Machine-learning estimates for known or invented materials (not calculations).

glassy ZrScSiO$_x$N$_y$ (Zr:Sc:Si = 54:30:16, O:N = 66:34); ML-r2SCAN+rVV10 (remark: a learned potential made the glass); density 4.7 g/cm³
LiVSi2O6 (C2/c), Li migration by the vacancy mechanism, charge: 1, path: the easiest; ML-r2SCAN+U on a learned potential's paths; migration barrier 1.7 eV
Ta$_3$Se$_2$ (Aem2), migration of the Se interstitial, ion charge: -2, path: the easiest; ML-r2SCAN+rVV10 on a learned potential's paths; migration barrier 1.6 eV
V$_9$GaMg$_2$ (P-3c1), (0001) slab; ML-r2SCAN; work function 3.9 eV